Properties predicted by machine learning for real and hypothetical materials (not simulated directly).

## YMnRh2 (P3m1)
ML-r2SCAN results
Drude plasma energy ħΩ_p: 2.93 eV

## SiO1.71N0.19/single-layer MoTe2 interface
ML-r²SCAN with hybrid band edges results
remark: a learned potential made the glass; this method failed a lab check
conduction band discontinuity (insulator relative to the semiconductor): 2.32 eV

## amorphous SiO2/HfO2 with a mixed-oxide dipole layer (50% Po, 50% Eu, 3.6×10¹⁴ cations/cm²)
ML-r2SCAN results
remark: a learned potential made the glass; this method failed a lab check; the HfO2 is largely crystalline
Vth shift: -0.785 V

## C10H8O4Cl6 (I4/m)
ML-r²SCAN+rVV10 results
ΔHf: -0.39 eV/atom

## Ga–As–Se–S glass (14 at.% Ga, 32 at.% As, 14 at.% Se and 40 at.% S)
an ML model of a learned potential results
specific mass: 3.64 g/cm^3

## Sr0.5Ca0.5Zr0.75Hf0.25O3–La0.5Bi0.5Ga0.25Sc0.75O3 heterointerface, strained to SrTiO3 (001)
an ML model of a dielectric-dependent hybrid + SOC results
remark: this method failed a lab check
valence band lineup (first layer measured from the second layer): -1.33 eV

## FrLiAm2O4 (Cmcm), neutral vacant O site (VO), at the O-rich extreme
ML-r2SCAN results
formation energy: 5.35 eV

## Na2AsZr2Se6 (C2/m)
ML-r2SCAN results
hole effective mass: 1.62 mₑ